Surrogate-model predictions

* RhSi (110) on top of PbF2 (110): ML-r2SCAN+rVV10 (remark: this method failed a lab check: work of separation) ideal work of separation 0.58 J/m2
* TiGe2 (010) on top of Ni3Si (111): ML-r2SCAN+rVV10 ideal work of separation 3.11 J/m2
* Nb5B6 (010) on top of MoGe2 (001): ML-r2SCAN+rVV10 ideal work of separation 4.37 J/m2
* Pt3Si (10-1) on top of YbIn (100): ML-r2SCAN+rVV10 ideal work of separation 3.55 J/m2
* RbF (100) on top of InGaN2 (100) [wurtzite (11-20)]: ML-r2SCAN+rVV10 ideal work of separation 0.97 J/m2
* P63/mcm Y5Si3(10-10) on Fm-3m NaBr(100): ML-r2SCAN+rVV10 (remark: this method failed a lab check: work of separation) ideal work of separation 0.54 J/m2
* K2Pt (111) on top of BP (111)B: ML-r2SCAN+rVV10 ideal work of separation 1.45 J/m2
* Ag (100) on top of Tb2O2Te (103): ML-r2SCAN+rVV10 (remark: this method failed a lab check: work of separation) ideal work of separation 1.01 J/m2
* P-3m1 ZrTe2(0001) on I4/mcm Fe2B(101): ML-r2SCAN+rVV10 ideal work of separation 0.92 J/m2
* Ba2PCl (10-14) on top of AgGaTe2 (110): ML-r2SCAN+rVV10 ideal work of separation 0.78 J/m2
* Cmcm NbB(010) on Fm-3m Au(111): ML-r2SCAN+rVV10 ideal work of separation 3.6 J/m2
* RuAl (110) on top of FeSi (110): ML-r2SCAN+rVV10 (remark: this method failed a lab check: work of separation) ideal work of separation 4.73 J/m2